BiSc3TeI4O3 [P21/c] / ML-r2SCAN+rVV10 / CBM effective mass: 1.35 m0
V3Li2Se4 [P-3m1] / ML-r2SCAN / CBM effective mass: 3.2 m0
RhTeCl [C2/m] / ML-r2SCAN+rVV10 / CBM effective mass: 0.58 m0
RbCrAs2Se4S3 [C2] / ML-r2SCAN+rVV10 / CBM effective mass: 1.79 m0
SrGeAuO6 [C2] / ML-r2SCAN / CBM effective mass: 10.3 m0
NaAmC2O6 [Pmc21] / ML-r2SCAN / CBM effective mass: 17.7 m0
VGa2As3O3 [P213] / ML-r2SCAN / CBM effective mass: 1.63 m0
SrC2N4H2 [C2/c] / ML-r2SCAN / CBM effective mass: 1.27 m0
Mg3GeO5 [R-3m] / ML-r2SCAN / CBM effective mass: 0.39 m0
BeZn2S3 [Cc] / ML-r2SCAN+rVV10 / CBM effective mass: 0.35 m0
ClTeF5 [Pnma] / ML-r2SCAN+rVV10 / CBM effective mass: 1.36 m0
IrCoIn2TiSe6O [P3m1] / ML-r2SCAN+U / CBM effective mass: 2.03 m0
TaOHF2 [C2/m] / ML-r2SCAN+rVV10 / CBM effective mass: 2.16 m0
Ce2K2Se3S [P3m1] / ML-r2SCAN+rVV10 / CBM effective mass: 11.1 m0
C3H6N8 [P-1] / ML-r2SCAN+rVV10 / CBM effective mass: 8.1 m0
AuBi5Ag6K12Cl36 [C2/m] / ML-r2SCAN, over all directions / CBM effective mass: 3.5 m0